Estimates, from a fitted model

# ML-estimated average atomic volume [Å³]; ML-estimated Debye temperature [K]; ML-estimated thermal conductivity [W/mK]; ML-estimated highest zone-centre phonon frequency [cm^-1]; ML-estimated melting temperature T_m [K]
SOF2 = 16.27, 159, 1.44, 1198, 160
VCoNaO4 = 12.08, 454, 2.65, 873, 1300
ZnTmKTe3 = 32.4, 162, 0.98, 190, 1300
Tb3Cu62Ga14 (Im-3m) = 12.96, 341, 41.4, 282, 1200
Ge2TeH6 (Pbcn) = 16.53, 186, 3.92, 2409, 360
EuP3C3CsClO13 = 16.20, 301, 2.45, 1620, 940
ZnH = 10.47, 331, 7.0, 1072, 580
Eu0.95Sr0.05Cu4As2 = 16.69, 231, 8.3, 224, 1200
Pb3Tl2SeCl12 = 28.5, 134, 0.372, 301, 650
Ho2KGe2 = 26.6, 242, 3.68, 215, 1600
C7H6GaCl3Hg2 = 15.35, 166, 1.26, 2987, 490
Cs2NiF5.64Cl0.36 = 19.35, 181, 0.85, 642, 850
TlH7As5O2 (Iba2, #45) = 15.64, 184, 1.20, 2058, 460
Zr5Eu4Rh2 (Pbam) = 26.4, 178, 3.22, 196, 1200
Sm2GeS5 = 21.9, 294, 1.37, 404, 1600
Hg3Te3ClO12 = 15.08, 237, 1.54, 830, 990
Nd2Nb2BaO9 = 14.20, 404, 1.17, 838, 2000
Ge0.59Sn0.41O2 = 10.57, 612, 33.0, 862, 1700
ErLi2 = 24.7, 195, 22.0, 302, 710
Te2W3S7Br10 = 28.8, 140, 0.88, 488, 580
Cd2H4C6BrN5 = 13.70, 209, 1.45, 3353, 570
EuSr7SbP6O23 = 14.71, 412, 1.69, 1074, 1600
Sb4Na2SeO10 = 14.22, 345, 2.12, 792, 1200
SnAgSb = 24.8, 147, 14.3, 135, 640
SiAu = 17.62, 233, 34.0, 361, 960
PtH7C4SO2F = 10.71, 232, 1.51, 3341, 420
Ca2As = 27.0, 319, 2.51, 248, 1800
AgTaCs2Se4 = 35.2, 116, 0.57, 282, 1100
Nb4As6Pb3O24 = 14.26, 328, 1.47, 962, 1200
Y2Eu3S4F4 = 19.23, 307, 2.19, 360, 1800
VH6C2MoNO5 = 9.64, 368, 2.18, 2965, 730
Li3SrMnC3 (R-3) = 13.33, 432, 5.5, 1002, 1300